Q: What does ML-HSE06 give for Ag$_{2}$Br$_{4}$Pt (P$\bar{3}$, #147)?
A: The high-frequency dielectric constant is 4.82.

Task: estimate the ML-r²SCAN result for Mg2C (Fd-3m) (remark: without LO-TO splitting).
Answer: ω$_{max}$(Γ) 520 cm-1

Task: estimate the ML-r²SCAN result for amorphous Ga65Zr18Y17 oxynitride with 25% N (remark: a learned potential made the glass).
Answer: ε$_{s}$ 16.1

Task: estimate the ML-G0W0 from HSE06 with spin-orbit coupling result for SrCdO2 (Pnma).
Answer: estimated band-gap energy 3.09 eV

Task: estimate the ML-r²SCAN with HSE06 band edges result for the Pd$_\text{Zn}$ defect in zinc(II) oxide (F$\bar{4}$3m, #216) (at the chemical potential limit most favorable to the defect) (remark: further charges may be stable).
Answer: formation energy with the Fermi level at midgap 2.21 eV

Task: estimate the ML-r²SCAN result for Ba$_{2}$La$_{2}$MgO$_{12}$W$_{2}$ (Cmcm, #63).
Answer: static dielectric constant 31.5

Task: estimate the ML-r²SCAN result for a (100)-oriented surface of Al$_{6}$Mg$_{4}$O$_{12}$S (I$\bar{4}$3m, #217).
Answer: ionisation energy 5.64 eV

Task: estimate the ML-r²SCAN result for YZn3As3 (Ama2).
Answer: shear modulus μ 36.5 GPa